Estimated by a model fitted to DFT

1. CoPt(100) (P4/mmm)/CuGaS<sub>2</sub>(110) (I-42d): surrogate r2SCAN+rVV10 (remark: this method failed a lab check: work of separation) W<sub>sep</sub> 2.32 J m⁻²
2. FeB(001) (Pnma)/InAs(110) (F-43m): surrogate r2SCAN+rVV10 (remark: this method failed a lab check: work of separation) W<sub>sep</sub> 1.47 J m⁻²
3. Pm-3m YB6(111) on R-3c InF3(01-12): surrogate r2SCAN+rVV10 (remark: this method failed a lab check: work of separation) W<sub>sep</sub> 1.04 J m⁻²
4. Y<sub>2</sub>C<sub>3</sub>(110) (I-43d)/SrF<sub>2</sub>(110) (Fm-3m): surrogate r2SCAN+rVV10 (remark: this method failed a lab check: work of separation) W<sub>sep</sub> 1.4 J m⁻²
5. Tc(10-11) (P6<sub>3</sub>/mmc)/YNbO<sub>4</sub>(010) (C2/c): surrogate r2SCAN+rVV10 (remark: this method failed a lab check: work of separation) W<sub>sep</sub> 1.38 J m⁻²
6. NbAs(001) (I4<sub>1</sub>md)/LiTa<sub>3</sub>O<sub>8</sub>(010) (C2/c): surrogate r2SCAN+rVV10 (remark: this method failed a lab check: work of separation) W<sub>sep</sub> 3 J m⁻²
7. Ag(110) (Fm-3m)/RuO<sub>2</sub>(100) (P4<sub>2</sub>/mnm): surrogate r2SCAN+rVV10 W<sub>sep</sub> 1.26 J m⁻²
8. LaLuO<sub>3</sub>(001) (Pnma)/InAs(110) (F-43m): surrogate r2SCAN+rVV10 W<sub>sep</sub> 1.28 J m⁻²
9. calcium hexaboride-structured LaB<sub>6</sub>(111) with a Sc(0001) overlayer: surrogate r2SCAN+rVV10 (remark: this method has passed no lab check, and failed one on pairs that react) W<sub>sep</sub> 2.81 J m⁻²
10. BaMg<sub>2</sub>As<sub>2</sub>(10-11) (P-3m1)/Y<sub>3</sub>GaO<sub>6</sub>(110) (Cmc2<sub>1</sub>): surrogate r2SCAN+rVV10 W<sub>sep</sub> 1 J m⁻²
11. P-3m1 Sc2C(0001) on I4/mmm SrGa4(101): surrogate r2SCAN+rVV10 W<sub>sep</sub> 2.47 J m⁻²
12. NbGa<sub>3</sub>(001) (I4/mmm)/FeNi<sub>3</sub>(110) (Pm-3m): surrogate r2SCAN+rVV10 W<sub>sep</sub> 4.11 J m⁻²
13. Ni(110) (Fm-3m)/TiC(100) (Fm-3m): surrogate r2SCAN+rVV10 W<sub>sep</sub> 2.99 J m⁻²
14. Ti<sub>3</sub>SiC<sub>2</sub>(10-12) (P6<sub>3</sub>/mmc)/Na<sub>3</sub>OCl(110) (Pm-3m): surrogate r2SCAN+rVV10 (remark: this method failed a lab check: work of separation) W<sub>sep</sub> 1.1 J m⁻²
15. HfSi<sub>2</sub>(010) (Cmcm)/ThN(100) (Fm-3m): surrogate r2SCAN+rVV10 W<sub>sep</sub> 3.82 J m⁻²
16. ThIr<sub>5</sub>(0001) (P6/mmm)/Nb(110) (Im-3m): surrogate r2SCAN+rVV10 W<sub>sep</sub> 6.1 J m⁻²
17. NaCl(100) (Fm-3m)/Si<sub>3</sub>Ge(110) (P-4m2) [diamond structure (100)]: surrogate r2SCAN+rVV10 W<sub>sep</sub> 0.27 J m⁻²
18. VFeSb(100) (F-43m)/ThOS(001) (P4/nmm): surrogate r2SCAN+rVV10 W<sub>sep</sub> 2.16 J m⁻²
19. GeTe(111) (Fm-3m)/Bi<sub>2</sub>Te<sub>2</sub>Se(0001) (R-3m): surrogate r2SCAN+rVV10 W<sub>sep</sub> 0.44 J m⁻²
20. Pt<sub>2</sub>B(0001) (P6<sub>3</sub>/mmc)/SbI<sub>3</sub>(01-12) (R-3): surrogate r2SCAN+rVV10 (remark: this method failed a lab check: work of separation) W<sub>sep</sub> 1.09 J m⁻²
21. AlTi<sub>4</sub>N<sub>3</sub>(0001) (P6<sub>3</sub>/mmc)/SrAu<sub>2</sub>O<sub>4</sub>(110) (I4<sub>1</sub>/a): surrogate r2SCAN+rVV10 (remark: this method failed a lab check: work of separation) W<sub>sep</sub> 6.13 J m⁻²
22. BaZrO<sub>3</sub>(110) (Pm-3m)/ZnSnAs<sub>2</sub>(110) (I-42d): surrogate r2SCAN+rVV10 W<sub>sep</sub> 1.12 J m⁻²
23. Pd<sub>2</sub>Ge(10-10) (P-62m)/Ca<sub>3</sub>BiN(110) (Pm-3m): surrogate r2SCAN+rVV10 (remark: this method failed a lab check: work of separation) W<sub>sep</sub> 1.63 J m⁻²
24. Pm-3m YbPd(110) on I41md TaP(101): surrogate r2SCAN+rVV10 W<sub>sep</sub> 2.56 J m⁻²
25. Fd-3m ZrW2(110) on P21/c SrNb2O6(010): surrogate r2SCAN+rVV10 (remark: this method failed a lab check: work of separation) W<sub>sep</sub> 2.48 J m⁻²
26. Ca(110) (Fm-3m)/HfC(100) (Fm-3m): surrogate r2SCAN+rVV10 W<sub>sep</sub> 1.34 J m⁻²
27. Nb<sub>3</sub>Te(110) (Pm-3n)/Hf<sub>2</sub>Te(001) (C2/m): surrogate r2SCAN+rVV10 W<sub>sep</sub> 2.56 J m⁻²
28. NiSi(001) (Pnma)/CdS(10-10) (P6<sub>3</sub>mc): surrogate r2SCAN+rVV10 (remark: this method failed a lab check: work of separation) W<sub>sep</sub> 1.05 J m⁻²
29. BaHfN<sub>2</sub>(001) (P4/nmm)/CaHCl(001) (P4/nmm): surrogate r2SCAN+rVV10 W<sub>sep</sub> 0.33 J m⁻²
30. Bi<sub>2</sub>Se<sub>3</sub>(0001) (R-3m)/AlAs(111)B (F-43m): surrogate r2SCAN+rVV10 W<sub>sep</sub> 0.34 J m⁻²
31. Pnma Ba3GeO(010) on R-3m BaTiF6(10-10): surrogate r2SCAN+rVV10 W<sub>sep</sub> 0.9 J m⁻²
32. YZn(110) (Pm-3m)/LiCl(100) (Fm-3m): surrogate r2SCAN+rVV10 (remark: this method failed a lab check: work of separation) W<sub>sep</sub> 0.42 J m⁻²